ML estimates for possibly hypothetical materials.

ML-r²SCAN predicts that rhombohedral PbGa3O6 [R-3] (at T = 300 K) has an isotope-pure lattice thermal conductivity (LTC) of 2.68 W/m·K. ML-r²SCAN predicts that trigonal InNi6BiMo4O21 [P-31c] has a Tr(κ_L)/3 of the isotopically pure material at room temperature (BTE, r2SCAN functional) of 2.17 W/m·K. ML-r2SCAN+U gives MnCrO3 [P-1] (at 300 K) an isotope-pure lattice thermal conductivity (LTC) of 23.3 W/m·K. ML-r²SCAN predicts that Y3AlGa4Ge4O20 [P-1] (at 300 K) has an isotope-pure lattice thermal conductivity (LTC) of 4.6 W/m·K. ML-r²SCAN gives orthorhombic AgSnAlO4 [Imma] (at T = 300 K) an isotope-pure lattice thermal conductivity (LTC) of 4.1 W/m·K. ML-r2SCAN+rVV10 gives trigonal Si3MoSe4S4 [P3m1] (at T = 300 K) an isotope-pure lattice thermal conductivity (LTC) of 29.9 W/m·K. ML-r²SCAN predicts that tetragonal Y2ZnF8 [I-4] (at T = 300 K) has an isotope-pure lattice thermal conductivity (LTC) of 2.30 W/m·K. ML-r²SCAN predicts that K3Zr2SnAs3O14 [P-1] has a Tr(κ_L)/3 of the isotopically pure material at room temperature (BTE, r2SCAN functional) of 0.91 W/m·K. ML-r²SCAN predicts that K2TiGe3O9 [P21] (at 300 K) has an isotope-pure lattice thermal conductivity (LTC) of 1.35 W/m·K. ML-r²SCAN gives trigonal AcSiBO5 [P3_121] (temperature: 300) a Tr(κ_L)/3 of the isotopically pure material at room temperature (BTE, r2SCAN functional) of 3.6 W/m·K. ML-r²SCAN predicts that Sc2(PO4)(OH) [P21/c] (at 300 K) has an isotope-pure lattice thermal conductivity (LTC) of 4.4 W/m·K. ML-r²SCAN predicts that CrAsO4 [I41md] (temperature: 300) has a Tr(κ_L)/3 of the isotopically pure material at room temperature (BTE, r2SCAN functional) of 29.6 W/m·K. ML-r²SCAN gives Mg3Ta2O8 [Cmce] (at 300 K) an isotope-pure lattice thermal conductivity (LTC) of 8.3 W/m·K. ML-r2SCAN+rVV10 predicts that tetragonal ZnB2GeAs4 [I-4] (temperature: 300) has a Tr(κ_L)/3 of the isotopically pure material at room temperature (BTE, r2SCAN functional) of 42 W/m·K. ML-r2SCAN+rVV10 gives monoclinic FrBiSe2 [P2_1/c] (at T = 300 K) an isotope-pure lattice thermal conductivity (LTC) of 0.38 W/m·K. ML-r2SCAN+rVV10 predicts that triclinic Al3Zn2CuGeAs4S3 [P1] (at T = 300 K) has an isotope-pure lattice thermal conductivity (LTC) of 9.9 W/m·K. ML-r²SCAN predicts that orthorhombic FrSbTeO6 [Imma] (temperature: 300) has a Tr(κ_L)/3 of the isotopically pure material at room temperature (BTE, r2SCAN functional) of 4.9 W/m·K. ML-r²SCAN gives monoclinic SrV3O9 [P2_1/c] (temperature: 300) a Tr(κ_L)/3 of the isotopically pure material at room temperature (BTE, r2SCAN functional) of 1.24 W/m·K. ML-r²SCAN predicts that Sr4ZrO6 [R-3c] has a Tr(κ_L)/3 of the isotopically pure material at room temperature (BTE, r2SCAN functional) of 2.55 W/m·K. ML-r²SCAN gives tetragonal RbBiSO [P-4m2] (at T = 300 K) an isotope-pure lattice thermal conductivity (LTC) of 1.32 W/m·K. ML-r2SCAN+rVV10 predicts that orthorhombic Bi7PSe7S5 [Cmcm] has a Tr(κ_L)/3 of the isotopically pure material at room temperature (BTE, r2SCAN functional) of 0.66 W/m·K. ML-r²SCAN predicts that double perovskite Sr2InTaO6 (at T = 300 K) has an isotope-pure lattice thermal conductivity (LTC) of 4.1 W/m·K. ML-r2SCAN+U predicts that rhombohedral CuF3 [R-3] (at T = 300 K) has an isotope-pure lattice thermal conductivity (LTC) of 11.5 W/m·K. ML-r2SCAN+rVV10 predicts that orthorhombic Ba4InSiGe2P5 [Cmce] has a Tr(κ_L)/3 of the isotopically pure material at room temperature (BTE, r2SCAN functional) of 1.23 W/m·K. ML-r2SCAN+rVV10 gives monoclinic KPS2 [C2/c] (at T = 300 K) an isotope-pure lattice thermal conductivity (LTC) of 0.92 W/m·K. ML-r2SCAN+rVV10 gives orthorhombic K2BeSe2 [Ibam] (at T = 300 K) an isotope-pure lattice thermal conductivity (LTC) of 2.12 W/m·K. ML-r2SCAN+rVV10 gives monoclinic Na3La2US6 [C2/m] (at T = 300 K) an isotope-pure lattice thermal conductivity (LTC) of 2.98 W/m·K. ML-r²SCAN predicts that orthorhombic BaSrO2 [Pmm2] (at T = 300 K) has an isotope-pure lattice thermal conductivity (LTC) of 4.4 W/m·K. ML-r²SCAN predicts that trigonal PbGe2O6 [P-31m] (at T = 300 K) has an isotope-pure lattice thermal conductivity (LTC) of 18.3 W/m·K. ML-r2SCAN+U gives orthorhombic Na2Ca2NiSO6 [Immm] (at T = 300 K) an isotope-pure lattice thermal conductivity (LTC) of 3.23 W/m·K. ML-r²SCAN gives trigonal Bi3Y13O24 [P3] (at T = 300 K) an isotope-pure lattice thermal conductivity (LTC) of 1.98 W/m·K. ML-r²SCAN gives Si-wadeite (K2Si4O9) (at T = 300 K) an isotope-pure lattice thermal conductivity (LTC) of 4.9 W/m·K.